tetragonal MgCdSn2P4 (I-4, No. 82) was studied in ML-r2SCAN with spin–orbit coupling, where its spin-splitting parameter α of the conduction band equals 0.073 eV Å.